{"compound": "Ga4Te5S", "space_group": "C2/m", "system": "(001) face", "method": "ML-r²SCAN+rVV10", "surface energy per unit area [J/m²]": 0.2}
{"compound": "glassy Ta2O5-HfO2 (molar ratio 51.5:48.5)", "method": "ML-r²SCAN+rVV10", "remark": "a learned potential made the glass", "energy of formation from the elements [eV atom⁻¹]": -3.2}
{"compound": "Sc3RhAg2", "space_group": "Cmmm", "method": "ML-r2SCAN", "estimated band-gap energy [eV]": 0.0}
{"compound": "LaIr2/Ge(111) contact", "method": "ML-r2SCAN", "interfacial energy per unit area (γ_int) [J/m²]": 0.1}